Fe3Si2Y (P6_3/mmc, hexagonal), neutral v_Fe, Fe-rich; ML-DFT (r2SCAN); defect formation energy: 1.53 eV